Surrogate-model predictions

We ran estimated hybrid DFT (HSE06) on a complex of a boron-for-hafnium substitution and a tantalum-for-hafnium substitution in HfO2 (Pca2_1, #29) and found that its binding energy (positive if they attract) (B_Hf(-2) + Ta_Hf(-1) → B_Hf–Ta_Hf(-3)) is 0.33 eV.

We ran estimated hybrid DFT (HSE06) on a complex of a nickel-for-aluminum substitution and an interstitial potassium atom in 2H-AlN and found that its binding energy (positive if they attract) (Fermi level at the valence band's top) is -0.02 eV.

We ran estimated hybrid DFT (HSE06) on a complex of a tin-for-molybdenum substitution and a tantalum-for-molybdenum substitution in 2H-MoS2 (remark: shallow levels aren't counted) and found that its transition level below conduction band (-1/-2) is 0.83 eV.

We ran ML-predicted hybrid DFT (HSE06) on a complex of a magnesium-for-aluminum substitution and a tantalum-for-aluminum substitution in θ-Al2O3 (C2/m, #12) and found that its binding energy (positive if they attract) (between neutral defects) is 5.12 eV.

When a complex of a boron-for-carbon substitution and a gallium-for-carbon substitution in 4H-CSi is calculated with ML-estimated hybrid DFT (HSE06) (remark: shallow levels aren't counted), the transition level below conduction band (+2/+1) is 3.03 eV.

When Te migration by the vacancy mechanism in Ga2O3 (C2/m) (β-phase, on O's site, paired with a vacancy of O, charge +2) is calculated with ML-estimated DFT (r2SCAN), the migration barrier is 2.82 eV.

When Be on Ga's site next to In on Ga's site in zinc-blende GaP (F-43m) is calculated with ML-predicted hybrid DFT (HSE06), the binding energy (positive if they attract) (Fermi level at the conduction band's bottom) is 0.05 eV.

We ran ML-estimated DFT (r2SCAN) on selenium diffusing interstitially in diamond-cubic C (Fd-3m, #227) (2+ charge state) and found that its migration barrier is 4.58 eV.

We ran ML-estimated DFT (r2SCAN) on boron diffusing interstitially in rhombohedral AlLaO3 (R-3c, #167) (1+ charge state) and found that its migration barrier is 1.61 eV.

When a complex of a lithium-for-zinc substitution and an antimony-for-zinc substitution in wurtzite OZn (P6_3mc, #186) is calculated with estimated hybrid DFT (HSE06), the binding energy (positive if they attract) (Li_Zn(-1) + Sb_Zn(+3) → Li_Zn–Sb_Zn(+2)) is 1.52 eV.

We ran ML-predicted hybrid DFT (HSE06) on a complex of a carbon-for-boron substitution and a fluorine-for-nitrogen substitution in h-BN and found that its binding energy (positive if they attract) (C_B(+1) + F_N(+1) → C_B–F_N(+2)) is -0.61 eV.

When a complex of substitutional gallium and substitutional zinc in Ge-I is calculated with ML-estimated hybrid DFT (HSE06), the binding energy (positive if they attract) (Ga_Ge(-1) + Zn_Ge(-2) + 2 h⁺ → Ga_Ge–Zn_Ge(-1)) is -0.11 eV.